Machine-learning estimates, not calculations

The nearest-neighbour configuration of Te substituting for C and substitutional N on the Si site in 3C-SiC (F-43m) was studied in surrogate HSE06 (remark: shallow levels aren't counted), where its ε(+2/+1) above the valence band maximum equals 1.53 eV.

The Ga-on-O substitution with Sb occupying one Al site as its nearest neighbour in alpha-Al2O3 (R-3c) was studied in estimated HSE06 (remark: shallow levels aren't counted), where its ε(+3/+2) referenced to the valence band edge equals 2.43 eV.

The Al_Hf-S_O complex in HfO2 (Pca21) was studied in surrogate HSE06 (remark: shallow levels aren't counted), where its +5/+3 charge-state transition energy above the VBM equals 1.23 eV.